Surrogate-model predictions

Crystal, System, Theory, Remark, Result
wurtzite AlN, Mg on Al's site next to Te on N's site, ML-estimated HSE06, shallow levels aren't counted, transition level above valence band (+2/+1) 0.97 eV
monoclinic HfO2, As on Hf's site next to interstitial N, surrogate HSE06, shallow levels aren't counted, -4/-6 level relative to the VBM 5.48 eV